Machine-learning estimates, not calculations

Crystal  Method  Remark  Work of separation [J/m²]
Fd-3m ZnAl2S4(100) on R-3m B(01-12)  ML-estimated r2SCAN+rVV10  -  2.9
film of Nb5Si3(100) on YN(100)  ML-estimated r2SCAN+rVV10  this method failed a lab check: work of separation  2.36
film of Al(100) on CuGaSe2(110)  ML-estimated r2SCAN+rVV10  this method failed a lab check: work of separation  0.93
film of CdTe(110) on AgCd2GaS4(100)  ML-estimated r2SCAN+rVV10  -  0.41